Wherever a method is named below, the value is a machine-learned estimate of what it would give, not a calculation or measurement. Some random noise has been added.

ML-predicted HSE06 puts the association energy (energy released on pairing, with all species neutral) for the F_Se substitutional defect immediately neighbouring Si occupying one Se site in ML MoSe2 at 1.67 eV.
The ML-predicted HSE06 binding energy (positive = bound) for neutral pair from neutral constituents for the Co_Be-Zn_i associate in wurtzite BeO (#186) is 2.0 eV.
With the ML-predicted HSE06 functional, the binding energy (positive if they attract) (between neutral defects) for interstitial Al next to interstitial vanadium in zinc-blende GaAs (F-43m) works out to about 0.77 eV.
Based on ML-predicted HSE06, the binding energy (neutral pair from neutral constituents, positive means attraction) for a scandium interstitial defect next to bismuth on the oxygen site in rhombohedral LaAlO3 is estimated at 4.3 eV.
The ML-predicted HSE06 number for the association energy for neutral defects (positive = bound) of Y on Ge's site next to interstitial H in alpha-quartz GeO2 (P3121) is 4.59 eV.
For reference, the ML-predicted HSE06 binding energy (neutral defects, isolated defects minus complex) for a vacancy of N next to As on Al's site in wurtzite AlN (P63mc) is 2.1 eV.
The ML-predicted HSE06 result for the pair binding energy for neutral defects (> 0 is attractive) of a Co interstitial defect paired with a Cl-on-O substitution (Coᵢ–Cl(O)) in tetragonal strontium titanium trioxide (I4/mcm) is about 0.3 eV.
For interstitial vanadium next to antimony on the oxygen site in beta-Ga2O3 (C2/m), we find the ML-predicted HSE06 binding energy (positive if they attract) (between neutral defects) to be 1.82 eV.
Using ML-predicted HSE06, we find that the E$_{bind}$ (neutral defects, isolated defects minus complex) for the Ga$_{Si}$–Mn$_{i}$ pair in zircon (ZrSiO$_{4}$) is 5.7 eV.
Within ML-predicted HSE06, the binding energy (positive if they attract) (between neutral defects) for the (Pt_i–Ba_Ti) defect complex in rutile (titanium dioxide) comes to 4.5 eV.
Our ML-predicted HSE06 estimate of the binding energy (positive if they attract) (between neutral defects) for $\mathrm{Bi_{O}}$–$\mathrm{C_{O}}$ in alpha-quartz SiO$_{2}$ is 2.0 eV.
At the ML-predicted HSE06 level, the pairing energy for neutral defects (energy released on pairing) for the complex formed by Ti incorporated on the Si sublattice and Se incorporated on the N sublattice in β-Si3N4 is 1.5 eV.
